Machine-learning estimates, not calculations

cubic V3Sb (111)/tetragonal Nb4O5 (201) junction | ML-r2SCAN+rVV10 | work of separation: 2.77 J/m²
hexagonal Hf3Al3C5 (0001)/orthorhombic Si2N2O (010) junction | ML-r2SCAN+rVV10 (remark: this method failed a lab check: work of separation) | work of separation: 2.72 J/m²
P63/mmc V2AlC(0001) on I-42d CuPN2(100) | ML-r2SCAN+rVV10 (remark: this method failed a lab check: work of separation) | work of separation: 3.75 J/m²
Pm-3m TmAu(100) on P63/mmc NiSb(10-10) | ML-r2SCAN+rVV10 | work of separation: 2.44 J/m²
Fm-3m Rh(100) on Fm-3m Co2FeSi(100) | ML-r2SCAN+rVV10 | work of separation: 6.27 J/m²
cubic TiRu (100)/zinc-blende ZnTe (110) junction | ML-r2SCAN+rVV10 (remark: this method failed a lab check: work of separation) | work of separation: 2.2 J/m²
Cmcm YGe(010) on Fd-3m Ge(111) | ML-r2SCAN+rVV10 (remark: this method failed a lab check: work of separation) | work of separation: 2.01 J/m²
β-silicon nitride-structured Si3N4 (0001) covered by Ir (111) | ML-r2SCAN+rVV10 (remark: this method failed its lab check) | work of separation: 2.88 J/m²
P42/n Zr3Ge(100) on Pa-3 RuS2(100) | ML-r2SCAN+rVV10 (remark: this method failed a lab check: work of separation) | work of separation: 3.74 J/m²
hexagonal Ta2GaC (0001)/pyrite-type PdAs2 (111) junction | ML-r2SCAN+rVV10 | work of separation: 3.91 J/m²
bcc Mo (100)/rhombohedral Ni3C (10-14) junction | ML-r2SCAN+rVV10 | work of separation: 4.99 J/m²
I4/mmm Ca4Sb2O(001) on Fm-3m CaTe(100) | ML-r2SCAN+rVV10 | work of separation: 0.92 J/m²
rock-salt LaBi (100)/trigonal BeF2 (01-11) junction | ML-r2SCAN+rVV10 (remark: this method failed a lab check: work of separation) | work of separation: 0.72 J/m²
P63/mmc NiSb(10-11) on P6/mmm LaGa2(10-12) | ML-r2SCAN+rVV10 | work of separation: 2.36 J/m²
rhombohedral RbTmO2 (0001)/cubic ZnAl2O4 (111) junction | ML-r2SCAN+rVV10 | work of separation: 1.51 J/m²
cubic Fe (110)/cubic LaSb (100) junction | ML-r2SCAN+rVV10 | work of separation: 2.15 J/m²
fcc Pt (100)/bcc Nb (100) junction | ML-r2SCAN+rVV10 | work of separation: 5.63 J/m²
orthorhombic YSi (010)/β-YSF (0001) junction | ML-r2SCAN+rVV10 (remark: this method failed a lab check: work of separation) | work of separation: 1.12 J/m²
Mg-terminated KMgF3 (001) covered by AgMg (110) | ML-r2SCAN+rVV10 (remark: this method failed a lab check: a work of adhesion's change between two substrates) | work of separation: 0.59 J/m²
trigonal HfTe2 (0001)/wurtz-stannite Cu2HgSiSe4 (010) junction | ML-r2SCAN+rVV10 (remark: this method failed a lab check: work of separation) | work of separation: 0.3 J/m²
hexagonal Cd (10-10)/orthorhombic BaCl2 (001) junction | ML-r2SCAN+rVV10 (remark: this method failed a lab check: work of separation) | work of separation: 0.36 J/m²
bcc V (100)/stannite Ag2ZnSnS4 (001) junction | ML-r2SCAN+rVV10 (remark: this method failed a lab check: work of separation) | work of separation: 3.74 J/m²
hexagonal ZrB2 (10-11)/cubic LaZn (111) junction | ML-r2SCAN+rVV10 | work of separation: 2.87 J/m²
monoclinic Nb2Se (100)/CsCl-type TmTl (111) junction | ML-r2SCAN+rVV10 | work of separation: 1.84 J/m²